| Formula | Functional | Remark | Result |
|---|---|---|---|
| trigonal MgCl2(0001)/tetragonal GeO2(100) heterojunction | ML-r2SCAN+rVV10 with HSE06 band edges | - | valence band offset of MgCl2 with respect to GeO2 0.76 eV |
| monoclinic ScAl3N4(010) [wurtzite (11-20)]/tetragonal Cu2S(100) heterojunction | ML-r2SCAN+rVV10 with HSE06 band edges | - | valence band offset of ScAl3N4 with respect to Cu2S -1.45 eV |
| t-ZrO2(001)/trigonal MgI2(0001) heterojunction | ML-r2SCAN+rVV10 with HSE06 band edges | - | valence band offset of ZrO2 with respect to MgI2 -2.04 eV |
| trigonal ZrSe2(0001)/trigonal TiS2(0001) heterojunction | ML-r2SCAN+rVV10 with HSE06 band edges | - | valence band offset of ZrSe2 with respect to TiS2 0.02 eV |
| Fd-3m Ge(100) on Fdd2 Ag2O3(010) | ML-r2SCAN+rVV10 with HSE06 band edges | - | valence band offset of Ge with respect to Ag2O3 1.43 eV |
| R-3m Th3N4(0001) on Pm-3m KMnF3(100) | ML-r2SCAN+rVV10 with HSE06 band edges | - | valence band offset of Th3N4 with respect to KMnF3 1.70 eV |
| hexagonal ZnO(11-20)/TiO2(112) [I41/amd] heterojunction | ML-r2SCAN+rVV10 with HSE06 band edges | - | valence band offset of ZnO with respect to TiO2 0.44 eV |
| tetragonal SnO(001)/orthorhombic InGaN2(010) [wurtzite (10-10)] heterojunction | ML-r2SCAN+rVV10 with HSE06 band edges | - | valence band offset of SnO with respect to InGaN2 1.15 eV |
| cubic CdTe(110)/hexagonal Si3N4(10-10) heterojunction, fit 2 | ML-r2SCAN+rVV10 with HSE06 band edges | - | valence band offset of CdTe with respect to Si3N4 1.23 eV |
| orthorhombic FeSe2(001)/cubic CuI(110) heterojunction, fit 2 | ML-r2SCAN+rVV10 with HSE06 band edges | - | valence band offset of FeSe2 with respect to CuI 0.10 eV |
| hexagonal InGaO3(0001)/cubic PbS(110) heterojunction | ML-r2SCAN+rVV10 with HSE06 band edges | - | valence band offset of InGaO3 with respect to PbS -3.18 eV |
| rhombohedral KLaO2(0001)/orthorhombic GdScO3(110) heterojunction | ML-r2SCAN+rVV10 with HSE06 band edges | 4f levels left out | valence band offset of KLaO2 with respect to GdScO3 1.04 eV |
| rhombohedral Sr2NI(10-11)/tetragonal CuInS2(101) heterojunction | ML-r2SCAN+rVV10 with HSE06 band edges | - | valence band offset of Sr2NI with respect to CuInS2 0.28 eV |
| Cmc21 SrBi2Ta2O9(100) on P4mm PbTiO3(100) | ML-r2SCAN+rVV10 with HSE06 band edges | - | valence band offset of SrBi2Ta2O9 with respect to PbTiO3 -0.87 eV |
| P41212 TeO2(110) on I-42d CuGaSe2(101), fit 2 | ML-r2SCAN+rVV10 with HSE06 band edges | - | valence band offset of TeO2 with respect to CuGaSe2 -1.69 eV |
| orthorhombic Zn2SnO4(001) [spinel (100)]/tetragonal Bi2OS2(001) heterojunction | ML-r2SCAN+rVV10 with HSE06 band edges | - | valence band offset of Zn2SnO4 with respect to Bi2OS2 -1.29 eV |
| cubic CsPbBr3(100)/cubic Mg2Ge(111) heterojunction | ML-r2SCAN+rVV10 with HSE06 band edges | - | valence band offset of CsPbBr3 with respect to Mg2Ge -1.13 eV |
| trigonal MgI2(0001)/tetragonal CuInSe2(110) heterojunction | ML-r2SCAN+rVV10 with HSE06 band edges | - | valence band offset of MgI2 with respect to CuInSe2 -1.36 eV |
| orthorhombic SrN6(001)/cubic ZnTe(100) heterojunction | ML-r2SCAN+rVV10 with HSE06 band edges | - | valence band offset of SrN6 with respect to ZnTe -2.53 eV |
| I4/mmm Bi2O2Se(103) on F-43m YPtSb(110) | ML-r2SCAN+rVV10 with HSE06 band edges | - | valence band offset of Bi2O2Se with respect to YPtSb -1.65 eV |
| tetragonal MgAs4(101)/cubic BaZrO3(100) heterojunction | ML-r2SCAN+rVV10 with HSE06 band edges | - | valence band offset of MgAs4 with respect to BaZrO3 2.65 eV |
| rhombohedral CsICl2(10-11)/orthorhombic perovskite BaTiO3(100) heterojunction, fit 2 | ML-r2SCAN+rVV10 with HSE06 band edges | - | valence band offset of CsICl2 with respect to BaTiO3 0.76 eV |
| orthorhombic SrZrO3(001)/orthorhombic NdRhO3(100) heterojunction | ML-r2SCAN+rVV10 with HSE06 band edges | 4f levels left out | valence band offset of SrZrO3 with respect to NdRhO3 -1.68 eV |
| P63/mmc MoS2(0001) on P6322 BaAl2O4(10-10), fit 2 | ML-r2SCAN+rVV10 with HSE06 band edges | - | valence band offset of MoS2 with respect to BaAl2O4 1.32 eV |